Estimates, from a fitted model

Hi all, just a reminder that the ML-estimated bandgap of Rb2PtBr6 (rubidium hexabromoplatinate(IV)) is 1.72 eV.
By comparison, the ML-estimated band gap of LiCsSe is 3.5 electron volts.
What's the ML-estimated energy gap of Zn1.17Cd1.83P2 [P42/nmc]? It's 0.96 eV.
props['CdTmCsS3 (Cmcm)']['ML-estimated band gap'] = '3.2 eV'
Keep in mind that the ML-estimated band gap of Sm2Ni0.25Fe0.75MnO6 [P21/c] is 1.4 eV.
Reminder to self: ML-estimated bandgap of Fe2Ba2KN3 = 0.75 eV.
Using Cu2In2Rb2Se2O7? Its ML-estimated band gap is 2.2 electron volts.
% FePS2.96Te0.04: ML-estimated band gap = 1.52 eV
Product: P-3m1 Tm0.6Fe1.4SO2
ML-estimated energy gap: 1.26 electronvolts
RT ML-estimated fundamental gap of Li0.5Zn0.6Ge1.5Ga0.4N3: 3.3 eV
Sn0.9359Si0.0597Se has an ML-estimated fundamental band gap of approximately 1.0 electronvolts.
The ML-estimated band gap energy of Ag2SrSiTe4 is 1.4 eV at ambient temperature.